We used a machine-learned model to estimate what the named method would give for every value below; these are not calculations or measurements. Some random noise has been added.

The ML-r2SCAN number for the interface segregation energy of the Zn_Si substitutional defect at the boundary between SiGe(100) and a film of TiAl (remark: an idealized interface) is about -1.6 eV.
The ML-r2SCAN functional places the interface segregation energy for Sb substituting for Si at the Si(100) face beneath a layer of Ti3Au (relaxed from COD 1510314) (remark: an idealized interface) at -0.7 eV.
Property: E_bind for neutral defects (positive if bound); system: interstitial S next to interstitial vanadium in 2H-WSe2 (P63/mmc); ML-HSE06 value: 2.0 eV.
Result for the Au(001)/β-YF3-structured YF3(111) boundary decorated with 1.0e15 C atoms per square centimetre (remark: not checked against measurements), ML-r2SCAN level, relaxed separation work (lower of the values for leaving the impurity on the film or on the substrate): 0.1 J/m2.
If ML-HSE06 is used for H on Ge's site next to Li on Ge's site in zinc-blende SiGe (F-43m, an ordered alloy), the resulting binding energy (positive if they attract) (between neutral defects) is 1.9 eV.
Density functional theory with ML-HSE06 puts the pairing energy (positive if bound) for neutral pair from neutral constituents for P on O's site next to interstitial C in β-Ga2O3 (C2/m) at 0.7 eV.
The predicted relaxed film-substrate work of separation for an overlayer of W(110) on rock salt-structured TiC(001) with a sheet density of 1.3e15 O atoms per cm² at the buried interface (remark: this method has passed no lab check, and failed one on pairs that react), using ML-r²SCAN+rVV10, is 0.67 J/m2.
ML-HSE06 predicts the binding energy (positive = bound) for neutral pair from neutral constituents for Sr at the Si position adjacent to Hf at an interstitial site in zinc blende Si₀.₅Ge₀.₅ (modeled as an ordered alloy) to be 3.0 eV.
For a system consisting of the Se_Si substitutional defect at the interface of V3Si on Si(110) (remark: an idealized interface), the ML-r2SCAN interfacial dopant segregation energy is about -1.64 eV.
We consider a substitutional Sc impurity at the Si site paired with Hf at an interstitial site in zinc blende Si0.5Ge0.5 (#216, ordered alloy), for which the ML-HSE06 binding energy (positive if they attract) (between neutral defects) is 1.8 eV.
